Surrogate-model predictions for known or invented materials (not first-principles results)

compound; space group; case; method; remark; result
GeSiAs; R3̄m; -; ML-r2SCAN and r2SCAN+rVV10; -; static dielectric constant 11.3
fluorite-structured BaF₂ (111)–Mg (0001) interface; -; -; ML-r2SCAN+rVV10 with HSE06 band edges; -; Schottky barrier height for electrons 2.07 eV
CaZrN₂; R3̄m; (101̄4) slab; ML-r2SCAN+rVV10; -; ionisation energy 3.51 eV
Pr₂Mg₂Cd₄Sn₃H₅; P2/m; -; ML-r²SCAN; 4f levels left out; estimated VBM–CBM gap 0.00 eV
melt-quenched amorphous Si₀.₇₆Ta₀.₁₈Al₀.₀₆O₂.₀₆; -; -; an ML model of a learned potential; -; density ρ 3.06 g cm⁻³
melt-quenched amorphous Ta₀.₄₅Ti₀.₄₁Al₀.₁₄O₂.₁₆; -; -; ML-r²SCAN; a learned potential made the glass; static dielectric constant ε_0 20.0
Mg₃In₂Cl₈; C2/m; -; ML-r2SCAN+rVV10; -; static dielectric constant 9.8
CaAl₂S₄; I4̄; -; ML-r2SCAN+rVV10, quasi-harmonic to first order; -; r²SCAN orientation-averaged coefficient of linear thermal expansion at room temperature 10.4 ×10⁻⁶ K⁻¹
Mn₃Pd₂SnO; Fd3̄m; (2 1 1) slab; ML-r²SCAN; -; surface energy σ 1.13 J/m^2
RbNaPbO3; C2/c; -; ML-r²SCAN; -; clamped-ion permittivity ε_∞ computed with the r2SCAN functional 3.60
Na₂AgBr₃; Pnma; -; ML-HSE06; -; estimated VBM–CBM gap 3.80 eV
MgGa2 on InAlAs2(001); -; -; ML-r²SCAN; -; interfacial energy σ 0.27 J/m^2
EuCoPt₂; P2₁/m; (0 0 1) slab; ML-r²SCAN; -; surface energy σ 1.26 J/m^2
bilayer of TaO₂; -; -; ML-r2SCAN+rVV10; this method failed a lab check; separation work 0.426 J/m^2
Ir; Fm3̄m; dilute limit of Rh doping; ML-r²SCAN; -; heat of solution ΔH_sol from the pure element -0.09 eV
Cs16SbTe3Se3I; P4/mmm; -; ML-r2SCAN+rVV10; -; electron effective mass 0.37 m0
RhSi on top of β-Ga₂O₃ (001); -; -; ML-r²SCAN; -; interfacial energy σ 1.32 J/m^2
Cs4Sr2InSi2WO11; Amm2; -; ML-r²SCAN; -; κ_L (avg., isotopically pure, 300 K, r2SCAN-BTE) 1.34 W/(m K)
Sr₂Si₄Se₁₃; P2₁/c; -; ML-r²SCAN; -; κ_L (avg., isotopically pure, 300 K, r2SCAN-BTE) 0.45 W/(m K)
Ca₄Hf₅Ti₃MnRh₃; P3̄m1; (101̄3) slab; ML-r2SCAN+rVV10; -; E_vac − E_F 3.21 eV
Ra5Si2As6; P212121; -; ML-r²SCAN; -; shear elastic modulus 19.5 GPa
VGe₂ on top of ZnO (0001̄); -; -; ML-r2SCAN with HSE06 band edges; this method failed a lab check; Schottky barrier height for electrons 0.12 eV
melt-quenched amorphous Ge₀.₅₉Zr₀.₂₆Ti₀.₁₅O₂; -; -; ML-r²SCAN; a learned potential made the glass; static dielectric constant ε_0 11.3
RbLaSiTe₄; P2₁/m; pair of Si_La and La_Si antisite defects, charge: 0; ML-r2SCAN+rVV10; -; energy required to interchange two atoms on nearby lattice sites 2.86 eV